Approximate values from a learned model for real and hypothetical materials (not simulated directly):

crystal; symmetry; method; elastic modulus c44 [GPa]
triclinic Pb12H18N4O6U; P-1, no. 2; ML-r2SCAN+rVV10; 12.3